Machine-learning estimates, not calculations

tetragonal CoSn₂(100) grown on orthorhombic PtO₂(010) by surrogate r2SCAN+rVV10 (remark: this method failed a lab check: work of separation) -> separation work 3.01 J m⁻²
orthorhombic ZrGe₂(010) grown on monoclinic Nb₂Se(001) by surrogate r2SCAN+rVV10 -> separation work 1.65 J m⁻²
rhombohedral Ba₃As₂O₈(011̄2) grown on monoclinic MgWO₄(010) by surrogate r2SCAN+rVV10 -> separation work 0.69 J m⁻²
CuZn(110)/BaF₂(111) (fluorite structure) interface by surrogate r2SCAN+rVV10 (remark: this method failed a lab check: a work of adhesion's change between two substrates) -> ideal work of separation (W_sep) 0.43 J m⁻²
3C-Ag(110) grown on cubic CaS(100) by surrogate r2SCAN+rVV10 (remark: this method failed a lab check: work of separation) -> separation work 0.95 J m⁻²
β-Co(110) grown on tetragonal Nb₅Ge₃(110) by surrogate r2SCAN+rVV10 -> separation work 4.71 J m⁻²
hexagonal NbSe₂(0001) grown on trigonal Li₂CeP₂(0001) by surrogate r2SCAN+rVV10 (remark: this method failed a lab check: work of separation) -> separation work 0.6 J m⁻²
CsCl-type TiTc(100) grown on trigonal Ti₂O(0001) by surrogate r2SCAN+rVV10 -> separation work 5.86 J m⁻²